These calculated values have been blurred a little, so none is exact.

With approximate HSE06 hybrid DFT, the top of the highest hop in which the guest moves for F migration by the vacancy mechanism in Al2O3 (C2/m, θ-phase, on O's site, paired with a vacancy of O, charge +1) (remark: At the highest saddle the closed shell isn't the lowest electronic state) is about 3.93 eV.
For Pt-vacancy-assisted migration of Pt-site Mo in Pt, approximate r2SCAN meta-GGA gives the top of the highest hop in which the guest moves as about 2.34 eV.
Method: approximate r2SCAN meta-GGA; property: top of the highest hop in which the guest moves; structure: O-vacancy-assisted migration of O-site F in zircon-type ZrSiO4 (3+ charge state) (remark: The r2SCAN search in 324 sites also met a path whose top is at only about 2.3 eV); value: 3.38 eV.
The value we adopt for the approximate r2SCAN meta-GGA top of the highest hop in which the guest moves of In-vacancy-assisted migration of In-site Hf in bixbyite In2O3 (2- charge state) is 3.23 eV.
We consider Hf migration by the vacancy mechanism in TiO2 (I41/amd, anatase, on Ti's site, paired with a vacancy of Ti, charge -4) (remark: The r2SCAN search in 216 sites also met a path whose top is at only about 2.3 eV), for which the approximate HSE06 hybrid DFT top of the highest hop in which the guest moves is 2.58 eV.
If you need the top of the highest hop in which the guest moves for Rh-vacancy-assisted migration of Rh-site Nb in Rh, approximate r2SCAN meta-GGA gives about 1.44 eV.
In approximate r2SCAN meta-GGA, the top of the highest hop in which the guest moves associated with Si-vacancy-assisted migration of Si-site N in Si (1- charge state, unpaired electrons: 2) is about 2.76 eV.
